AlAs1−xPx (x = 0.125)/Ge heterojunction on In0.375Al0.625As(001)
functional: ML-HSE06 with spin–orbit coupling
predicted band gap of Ge: 0.40 eV

GaAs1−xSbx (x = 0.6875)/InxGa1−xAs (x = 0.75) heterojunction on GaSb(110)
functional: ML-HSE06 with spin–orbit coupling
predicted band gap of In0.75Ga0.25As: 0.22 eV

CdxMg1−xS (x = 0.75)/In0.25Al0.3125Ga0.4375As0.75P0.25 heterojunction on InP(110)
functional: ML-HSE06 with spin–orbit coupling
predicted band gap of In0.25Al0.3125Ga0.4375As0.75P0.25: 1.1 eV

InP/GaP0.125Sb0.875 on InP(001)
functional: ML-HSE06 with spin–orbit coupling
predicted band gap of GaP0.125Sb0.875: 0.8 eV

In0.0625Al0.6875Ga0.25Sb/Al0.75Ga0.25As on Si0.0625Ge0.9375(001)
functional: ML-HSE06 with spin–orbit coupling
predicted band gap of Al0.75Ga0.25As: 2.0 eV

In0.25Al0.125Ga0.625As/InAs heterojunction on InP(001)
functional: ML-HSE06 with spin–orbit coupling
predicted band gap of InAs: 0.34 eV

In0.625Al0.375As0.5Sb0.5/In0.3125Al0.6875Sb on InAs(001)
functional: ML-HSE06 with spin–orbit coupling
predicted band gap of In0.3125Al0.6875Sb: 1.2 eV

In0.1875Al0.625Ga0.1875As/InxAl1−xP (x = 0.8125) heterojunction on InP(110)
functional: ML-HSE06 with spin–orbit coupling
predicted band gap of In0.8125Al0.1875P: 1.6 eV

AlAs/In0.25Al0.1875Ga0.5625As0.875Sb0.125 heterojunction on In0.3125Al0.6875P(001)
functional: ML-HSE06 with spin–orbit coupling
predicted band gap of In0.25Al0.1875Ga0.5625As0.875Sb0.125: 1.1 eV

InxAl1−xAs (x = 0.1875)/CdSe heterojunction on InP(110)
functional: ML-HSE06 with spin–orbit coupling
predicted band gap of CdSe: 1.3 eV

HgSe1−xTex (x = 0.75)/AlAs heterojunction on GaAs(110)
functional: ML-HSE06 with spin–orbit coupling
predicted band gap of AlAs: 2.0 eV

Si1−xGex (x = 0.75)/GaAs heterojunction on Si0.63Ge0.37(110)
functional: ML-HSE06 with spin–orbit coupling
predicted band gap of GaAs: 1.2 eV